Compound	Space group	Functional	Largest principal plasma frequency [eV]
Y<sub>2</sub>RhIrZn<sub>2</sub>	Pmc2<sub>1</sub>	ML-r2SCAN	3.99